Predictions of a model fitted to DFT for known or invented materials:

With ML-r²SCAN+U and HSE06, we obtain for copper metasilicate (C2/c, No. 15) a static dielectric constant of 6.38.